formula  space group  system  theory  remark  result
niobia  C2/m, monoclinic  Ga substituting for Nb  ML-hybrid DFT (HSE06)  further charges may be stable  trap level E<sub>t</sub> − E<sub>v</sub> (+/0) 1.08 eV
TaOCl  R3m, rhombohedral  -  ML-r2SCAN+rVV10  -  G-modulus 37.1 GPa
InP/GaAs<sub>1−x</sub>Sb<sub>x</sub> (x = 0.9375) heterojunction (substrate: GaSb(001))  -  -  ML-HSE06+SOC  this method failed a lab check  electron barrier from InP into GaAs<sub>0.0625</sub>Sb<sub>0.9375</sub> 0.35 eV
LuLa<sub>3</sub>O<sub>6</sub>  Ia-3, cubic  V<sub>O</sub> migration, ion charge: -2, path: the easiest  ML-HSE06 on a learned potential's paths  -  barrier height for migration 0.73 eV
BaCaGa4Se8  P-31m  -  ML-DFT (r2SCAN)  -  valence-band hole effective mass 1.16 m₀
KTa<sub>x</sub>Sb<sub>1−x</sub>O<sub>3</sub> (x = 0.25)/NaSbO<sub>3</sub> heterojunction (substrate: La<sub>0.5</sub>Bi<sub>0.5</sub>AlO<sub>3</sub>(001))  -  -  an ML model of a dielectric-dependent hybrid+SOC  this method failed a lab check  electron barrier from KTa<sub>0.25</sub>Sb<sub>0.75</sub>O<sub>3</sub> into NaSbO<sub>3</sub> -0.37 eV
Au<sub>3</sub>Ga<sub>5</sub>  Cmmm, orthorhombic  -  ML-DFT (r2SCAN)  -  enthalpy of formation -0.08 eV per atom
Sn<sub>2</sub>Sr<sub>5</sub>P<sub>6</sub>  Pbam, orthorhombic  -  ML-r2SCAN+rVV10  -  enthalpy of formation -1.04 eV per atom
MgNa<sub>6</sub>F<sub>8</sub>  Fm-3m, cubic  -  ML-DFT (r2SCAN)  -  predicted band gap E<sub>g</sub> 7.26 eV
Ba4Be4Si19  I-43m  -  ML-hybrid DFT (HSE06)  -  predicted band gap E<sub>g</sub> 0.64 eV
Al<sub>3</sub>Li<sub>2</sub>NaF<sub>12</sub>  R-3m, rhombohedral  -  ML-DFT (r2SCAN)  -  electron band mass 0.61 m₀
CuLu<sub>2</sub>CsTeSe<sub>3</sub>  P1, triclinic  -  ML-DFT (r2SCAN)  without LO-TO splitting  top zone-centre optical mode 197 1/cm
Ga<sub>6</sub>Ca<sub>5</sub>Ge<sub>2</sub>O<sub>18</sub>  Cmc2<sub>1</sub>, orthorhombic  -  ML-hybrid DFT (HSE06)  -  predicted band gap E<sub>g</sub> 4.90 eV
Fm-3m LiCl(100) on Cmme Pb2OClF(010)  -  -  ML-r2SCAN+rVV10 with HSE06 band edges  -  hole barrier from LiCl into Pb<sub>2</sub>OClF -0.70 eV
Ba2Zn(BO3)2  R-3m  missing O atom (v_O)  ML-r2SCAN with HSE06 band edges  further charges may be stable  trap level E<sub>t</sub> − E<sub>v</sub> (+/0) 3.00 eV
ordered In<sub>0.5</sub>Al<sub>0.5</sub>N  I-42d, tetragonal  Si substituting for Al  ML-hybrid DFT (HSE06)  further charges may be stable  trap level E<sub>t</sub> − E<sub>v</sub> (+/0) 2.55 eV
ZnLi<sub>2</sub>GeS<sub>4</sub>  I-4, tetragonal  -  ML-DFT (r2SCAN)  without LO-TO splitting  top zone-centre optical mode 405 1/cm
Nb<sub>6</sub>Ca<sub>3</sub>O<sub>11</sub>  P-3m1, trigonal  -  an ML model of an optimally tuned hybrid with spin-orbit coupling  -  predicted band gap E<sub>g</sub> 1.48 eV
Sr2NbWN5  Cmc21  at 300 K  ML-DFT (r2SCAN)  -  monoisotopic lattice thermal conductivity 4.3 W/m-K
Al<sub>2</sub>Ru<sub>3</sub>Si<sub>3</sub>  P-1, triclinic  Mg substituting for Al  ML-r2SCAN with HSE06 band edges  further charges may be stable  trap level E<sub>t</sub> − E<sub>v</sub> (0/-) 0.01 eV
BaMgSi  Pnma  -  ML-DFT (r2SCAN)  -  electronic contribution to the dielectric constant 19.1
InAs/Cd<sub>x</sub>Mg<sub>1−x</sub>S (x = 0.125) heterojunction (substrate: InAs(001))  -  -  ML-HSE06+SOC  this method failed a lab check  hole barrier from InAs into Cd<sub>0.125</sub>Mg<sub>0.875</sub>S 1.83 eV
Bi<sub>9</sub>Te(11-23) surface  R3m, rhombohedral  -  ML-DFT (r2SCAN)  -  surface energy per unit area 0.28 J/m2
TiSc<sub>4</sub>N<sub>5</sub>  Immm, orthorhombic  -  ML-DFT (r2SCAN)  -  room-temperature resistivity 28.8 uOhm cm
amorphous zinc-germanium-selenium (39 at.% Zn, 35 at.% Ge and 26 at.% Se)  -  -  ML-DFT (r2SCAN)  a learned potential made the glass  static dielectric constant 17.7
Rb2AgCaCl5  Cmc21  neutral Rb vacancy, Rb-rich  ML-r2SCAN+rVV10  -  E<sub>f</sub> 4.82 eV
BiPO4  I41/a  neutral O vacancy, O-rich  ML-PBE0  -  E<sub>f</sub> 4.38 eV
In<sub>0.875</sub>Ga<sub>0.125</sub>As<sub>0.125</sub>P<sub>0.875</sub>/In<sub>0.8125</sub>Al<sub>0.1875</sub>As<sub>0.9375</sub>Sb<sub>0.0625</sub> heterojunction (substrate: Zn<sub>0.375</sub>Cd<sub>0.625</sub>Se(001))  -  -  ML-HSE06+SOC  this method failed a lab check  electron barrier from In<sub>0.875</sub>Ga<sub>0.125</sub>As<sub>0.125</sub>P<sub>0.875</sub> into In<sub>0.8125</sub>Al<sub>0.1875</sub>As<sub>0.9375</sub>Sb<sub>0.0625</sub> -0.18 eV
CuScLaP<sub>2</sub>  I-4m2, tetragonal  -  ML-DFT (r2SCAN)  -  bulk modulus B<sub>0</sub> 89 GPa
RbZn<sub>2</sub>HP<sub>2</sub>O<sub>8</sub>  P-1, triclinic  Li substituting for Zn  ML-hybrid DFT (HSE06)  further charges may be stable  trap level E<sub>t</sub> − E<sub>v</sub> (0/-) 0.96 eV
lutetium tantalate  C2/c, monoclinic  Ti substituting for Ta  ML-r2SCAN with HSE06 band edges  further charges may be stable  trap level E<sub>t</sub> − E<sub>v</sub> (0/-) 1.00 eV
SiSeS  Cmmm, orthorhombic  Li interstitial defect, in the growth environment that most promotes this defect  ML-r2SCAN+rVV10 with HSE06 band edges  further charges may be stable  defect formation energy E^f for a mid-gap Fermi level 0.68 eV